These calculated values have been blurred a little, so none is exact

{"compound": "InP", "space_group": "F-43m", "system": "Se migration by the vacancy mechanism, zinc-blende, on P's site, paired with a vacancy of P, charge 0", "method": "approximate r2SCAN", "diffusion barrier (in all three dimensions) [eV]": 2.49}
{"compound": "rutile GeO2", "system": "S substituting O and migrating via a O vacancy with charge 0", "method": "approximate HSE06", "migration energy (in all three dimensions) [eV]": 3.62}